Al3Zn2Pd2 (space group Cmmm) | ML-DFT-r2SCAN | cohesive energy 3.51 eV/atom